Machine-learning estimates, not calculations

Within ML-predicted r2SCAN+rVV10, Pm-3m ScPd3(111) on I41/amd YSi2(001) is found to have an interface separation energy of 3 J m⁻².
Within ML-predicted r2SCAN+rVV10, Ca2Sn(001) [Pnma] covered by WC(10-10) [P-6m2] (remark: this method failed a lab check: work of separation) is found to have an interface separation energy of 2.1 J m⁻².
Within ML-predicted r2SCAN+rVV10, Ni(001) on CaMoO4(112) (scheelite structure) (remark: this method failed a lab check: a work of adhesion's change between two substrates) is found to have a work of interfacial separation per unit area of 1.2 J m⁻².
Within ML-predicted r2SCAN+rVV10, BaTiO3(11-20) [R3m] covered by CuInS2(101) [I-42d] is found to have an interface separation energy of 0.8 J m⁻².
Within ML-predicted r2SCAN+rVV10, CdSnP2(110) [I-42d] covered by W5Si3(110) [I4/mcm] (remark: this method failed a lab check: work of separation) is found to have an interface separation energy of 2.8 J m⁻².
Within ML-predicted r2SCAN+rVV10, BaGeF6(01-12) [R-3m] covered by Ta3Al2C(110) [P4132] (remark: this method failed a lab check: work of separation) is found to have an interface separation energy of 1.3 J m⁻².
TaAs(103) [I41md] covered by ZrPtGe(001) [Pnma] was studied in ML-predicted r2SCAN+rVV10, where its interface separation energy equals 2.3 J m⁻².
Within ML-predicted r2SCAN+rVV10, BaTiO3(110) [P4mm] covered by PtCoO2(01-12) [R-3m] (remark: this method failed a lab check: work of separation) is found to have an interface separation energy of 1 J m⁻².